Surrogate-model predictions

surrogate r2SCAN+rVV10 run on TbTe(100) [Fm-3m] on a Cr(111) [Im-3m] substrate finished: work of separation = 1.8 J m⁻²